Estimates, from a fitted model

For each compound: ML-estimated bandgap [electron volts]; ML-estimated bulk modulus B [GPa]
AgSb(PSe3)2 is 1.7 28.9
Na4Yb2V4B4O21 is 3.1 80
BaNaScSi1.84Ge0.16O7 is 5.9 91
Y4Be3Si2O13 is 7.0 174
BaFe2Ge2O8 (P21/c) is 2.6 74
Eu1.94Ni0.06Si5N8 is 2.7 159
NaMnC3O3 is 2.9 45.6
Y5Cu2O12 is 1.8 141